These calculated values have been blurred a little, so none is exact.

Property: work of separation; system: CaS(100) on top of PaOBr₃(101̄); approximate r2SCAN+rVV10 value: about 0.1 J m⁻².
Based on approximate r2SCAN+rVV10, the work of separation for R-3m MgCN2(01-12) on P63/mmc MoSe2(0001) is estimated at about 0.42 J m⁻².
We consider Mo(110) deposited on V-terminated V₃Si(111), for which the approximate r2SCAN+rVV10 work of separation is about 4.9 J m⁻².
In this work, the work of separation for Pt₅Se₄(102̄) on top of FeSn(101̄0) at the approximate r2SCAN+rVV10 level is 1.41 J m⁻².
For BaSe(100) on top of SnF₄(001), the work of separation expected from approximate r2SCAN+rVV10 is about 0.2 J m⁻².
For Pd₄S(110) on top of Ca₃V₂O₈(100) (remark: this method failed a lab check: work of separation), we find the approximate r2SCAN+rVV10 work of separation to be about 0.86 J m⁻².
Our approximate r2SCAN+rVV10 estimate of the work of separation for ZnGa₂Te₄(100) on top of ZrOS(100) is 1.22 J m⁻².
For Nb₃S₄(101̄0) on top of Rh(110), we find the approximate r2SCAN+rVV10 work of separation to be 3.06 J m⁻².
We report the approximate r2SCAN+rVV10 work of separation for Na(110) deposited on B-terminated ScB₂(112̄1) as about 2.0 J m⁻².
When R3m BaTiO3(11-20) on I-42d CuAlS2(101) is treated with approximate r2SCAN+rVV10, the work of separation is 1.08 J m⁻².
Note on Cr(110) deposited on PbWO₄(101) (remark: this method failed a lab check: a work of adhesion's change between two substrates): work of separation with approximate r2SCAN+rVV10 is 1.5 J m⁻².
The work of separation that approximate r2SCAN+rVV10 assigns to Ni(001) on Ta-ended TaN(10−12) (tungsten carbide structure) is 5.0 J m⁻².
Modelling PtSn(101̄0) on top of Cu₃Sn(001) with approximate r2SCAN+rVV10, one finds that the work of separation is about 2.2 J m⁻².
